* NiV gate on a-HfO2: ML-r²SCAN (remark: a learned potential made the glass; this method failed a lab check) gate electrode EWF 4.01 eV
* crystalline Hf3YN4 gate on a-HfSiO4, interfacial oxygen 2 nm⁻²: ML-r²SCAN (remark: a learned potential made the glass; this method failed a lab check) gate electrode EWF 3.88 eV